Crystal	Theory	Unrelaxed W_sep [J m⁻²]
single-layer GeS/VSe₂ interface	ML-r2SCAN+rVV10	0.3
single-layer GeS/VN(100) interface	ML-r2SCAN+rVV10	0.8
single-layer WSSe (S side down)/Ti₂CCl₂ interface	ML-r2SCAN+rVV10	0.3
single-layer BiOI/VSe₂ interface	ML-r2SCAN+rVV10	0.2
single-layer antimonene/ZrN(100) interface	ML-r2SCAN+rVV10	1.4
single-layer SnS₂/Cd(0001) interface	ML-r2SCAN+rVV10	0.5
monolayer MoSi2N4 on Ru(10-10)	ML-r2SCAN+rVV10	0.6
single-layer Bi₂Te₃/TaN(110) interface	ML-r2SCAN+rVV10	2.7
single-layer ZrS₃/ZrSiS interface	ML-r2SCAN+rVV10	0.3
single-layer PtTe₂/Rh(110) interface	ML-r2SCAN+rVV10	2.3
single-layer BiOCl/Rh(100) interface	ML-r2SCAN+rVV10	0.8
monolayer Sb2Te3 on NiSi2(110)	ML-r2SCAN+rVV10	0.6
single-layer GaTe/Cd(101̄0) interface	ML-r2SCAN+rVV10	0.3
monolayer α-In2Se3 (tetrahedral In down) on NiSi2(110)	ML-r2SCAN+rVV10	0.3
single-layer Bi₂Te₃/Pd(110) interface	ML-r2SCAN+rVV10	2.6
single-layer MoTe₂/Pb(110) interface	ML-r2SCAN+rVV10	0.4